Ge$_{5}$Se$_{4}$S in Cmcm by ML-HSE06 hybrid DFT → predicted electronic band gap 0.49 eV